Rough figures, taken from calculations and perturbed at random.

Question: For Zn substituting for Ge or Si at the Si0.75Ge0.25/Si(110) heterointerface (areal density 1.19 × 10¹⁴ cm⁻²) (remark: the alloy is an ordered stand-in), what is the ΔE_seg (Si0.75Ge0.25 bulk → interface) in approximate HSE06? Answer: about 0.10 eV.
Modelling Ge incorporated on the La sublattice complexed with N incorporated on the O sublattice (Ge(La)–N(O)) in A-type lanthanum oxide (remark: Ge_La–N_O(+5) may not be converged) with approximate HSE06, one finds that the (+3/+5) defect level below the bottom of the conduction band is about 3.95 eV.
Going by approximate r²SCAN, the impurity energy at the interface relative to the Si interior for Ga in place of Ge or Si at the interface of Ge on Si(110) (1.59×10¹⁴ per cm²) should be -0.5 eV.
In the approximate r²SCAN description of Ga in place of Ge or Si at the interface of Ge on Si(111) (1.95×10¹⁴ per cm²), the E_rel (substitutional, Si atomic layer 2, main interface site = 0) is 0.34 eV.
Approximate r²SCAN | Sn_Al, Sn_Ga or Sn_In at the In0.5Al0.5P/In0.5Ga0.5P(001) interface (areal density 1.55 × 10¹⁴ cm⁻²) | ΔE (substituting for Al in bulk In0.5Al0.5P, relative to the main interface site) | about 0.2 eV
With approximate HSE06, the association energy (neutral defects, energy released on pairing) for Be incorporated on the Al sublattice complexed with C incorporated on the N sublattice (Be(Al)–C(N)) in aluminum nitride is 1.2 eV.
As for Ga incorporated on the Al sublattice complexed with Mg incorporated on the Al sublattice (Ga(Al)–Mg(Al)) in aluminum nitride, the association energy (neutral defects, energy released on pairing) with approximate HSE06 comes out at about 0.11 eV.
In the approximate r²SCAN description of Ti diffusing interstitially in zircon-type hafnium silicate (I41/amd, charge state +2, unpaired electrons: 2), the [0 0 1] migration barrier is about 0.37 eV.
